Estimates, from a fitted model

Columns: ML-estimated band-gap energy [electron volts]; ML-estimated Debye temperature θ_D [K]; ML-estimated heat conductivity [W/(cm K)]; ML-estimated atomic volume Ω [Å³]; ML-estimated bulk modulus [GPa]
Cu(NCO)2 = 2.26, 260, 0.031, 13.2, 16
HfSe1.3S0.7 = 1.40, 203, 0.052, 24, 37
Tl2LiCl3O11 = 4.92, 211, 0.010, 15.5, 24
CuTi1.3Sn0.7S4 = 0.54, 302, 0.009, 19.2, 62
ZnKTbSe3 = 2.47, 201, 0.013, 27, 30
I6Li2Te = 1.67, 132, 0.0058, 35, 16
K0.9Na0.1AgBr2O4 = 2.97, 191, 0.009, 18.3, 26
YBaO3 = 3.86, 383, 0.064, 16.3, 110
Cs2ZnSn2.9Ge0.1Se8 = 2.04, 153, 0.0055, 33, 18
ScSiAgPt2S8 = 1.57, 255, 0.016, 20, 55
Li2BaGeO4 = 5.62, 424, 0.030, 13.0, 79
PrLiSe2 = 2.39, 246, 0.017, 24, 43
Al2Se2.96S0.04 = 3.14, 264, 0.017, 25, 41
Na0.7K0.3I = 5.55, 150, 0.011, 37, 15
ZrTe0.4O1.6 = 2.05, 371, 0.052, 15.7, 100
CdSe0.89Te0.11 = 1.59, 179, 0.031, 28, 52